Machine-learning estimates, not calculations

ruthenium dioxide (101) (P42/mnm) covered by vanadium monoboride (010) (Cmcm) was studied in ML-estimated r2SCAN+rVV10, where its work of separation W_sep equals 4.54 J m-2.
Within ML-estimated r2SCAN+rVV10, magnesium(0001) (P63/mmc) covered by diiridium phosphide (110) (Fm-3m) is found to have a work of separation W_sep of 3.09 J m-2.
praseodymium(III) oxide (01-11) (P-3m1) covered by scandium monosulfide (100) (Fm-3m) was studied in ML-estimated r2SCAN+rVV10 (remark: this method failed a lab check: work of separation), where its work of separation W_sep equals 1.09 J m-2.
R-3m CdCl2(0001) on C2221 Y3TaO7(110) was studied in ML-estimated r2SCAN+rVV10, where its work of separation W_sep equals 0.41 J m-2.
Pm-3m TiTc(100) on P-4m2 CdZnTe2(112) [zincblende (110)] was studied in ML-estimated r2SCAN+rVV10 (remark: this method failed a lab check: work of separation), where its work of separation W_sep equals 2.16 J m-2.
Within ML-estimated r2SCAN+rVV10, Nb3B2(100) (P4/mbm) covered by Nb2B3(010) (Cmcm) is found to have a work of separation W_sep of 5.02 J m-2.
Within ML-estimated r2SCAN+rVV10, P63/mmc Mg(10-10) on I-42m Ag2BaGeS4(110) (remark: this method failed a lab check: work of separation) is found to have a work of separation W_sep of 1.27 J m-2.
sodium hydride (100) (Fm-3m) covered by TbHg(100) (Pm-3m) was studied in ML-estimated r2SCAN+rVV10 (remark: this method failed a lab check: work of separation), where its work of separation W_sep equals 0.84 J m-2.
lithium chloride (100) (Fm-3m) covered by titanium monosilicide (110) (Pnma) was studied in ML-estimated r2SCAN+rVV10 (remark: this method failed a lab check: work of separation), where its work of separation W_sep equals 0.39 J m-2.
R-3m HgIn(01-12) on Fm-3m AgCl(100) was studied in ML-estimated r2SCAN+rVV10 (remark: this method failed a lab check: work of separation), where its work of separation W_sep equals 0.68 J m-2.
Within ML-estimated r2SCAN+rVV10, ruthenium(0001) (P63/mmc) covered by Zr2Se(010) (Pnnm) is found to have a work of separation W_sep of 3.83 J m-2.
potassium iodide (100) (Fm-3m) covered by gallium nitride (10-10) (P63mc) was studied in ML-estimated r2SCAN+rVV10, where its work of separation W_sep equals 0.69 J m-2.